amorphous Ho0.8Ca0.2O1.4 on monolayer MoSe2 was studied in ML-r2SCAN with hybrid band edges (remark: a learned potential made the glass; this method failed a lab check; 4f levels left out), where its conduction band offset (barrier for electrons) equals 2.9 eV.